Surrogate-model predictions for real and hypothetical materials (not simulated directly).

We ran ML-DFT-r2SCAN on orthorhombic Hg$_{2}$Ga$_{2}$Mg$_{6}$Te$_{2}$S$_{9}$ in No. 18 and found that its G-modulus is 20 GPa.
We ran ML-DFT-r2SCAN on Fe3SmPa4O16 in P-4m2 and found that its bulk elastic modulus is 208 GPa.
We ran ML-DFT-r2SCAN on CaPtWO6 in P-31c (remark: without LO-TO splitting) and found that its top zone-centre optical mode is 774 cm-1.
We ran ML-r2SCAN+rVV10 with HSE06 band edges on the HfN (100)/PtTe$_{2}$ monolayer junction (remark: this method failed a lab check) and found that its Schottky barrier to the conduction band is 0.7 eV.
When amorphous Ti0.9Sc0.1O1.95 on monolayer MoTe2 is calculated with ML-r2SCAN with hybrid band edges (remark: a learned potential made the glass; this method failed a lab check), the electron tunneling barrier is 0.0 eV.
We ran ML-DFT-HSE06 on orthorhombic lanthanum lutetium oxide in No. 74 and found that its ε$_{∞}$ is 4.1.
We ran ML-r2SCAN+rVV10 with HSE06 band edges on an orthorhombic MgB$_{7}$ (011)/cubic Si (100) junction, lattice match 3 and found that its VBM of MgB$_{7}$ relative to Si is -0.4 eV.
When an orthorhombic InBr (010)/cubic Si (110) junction, lattice match 4 is calculated with ML-r2SCAN+rVV10 with HSE06 band edges, the VBM of InBr relative to Si is -0.1 eV.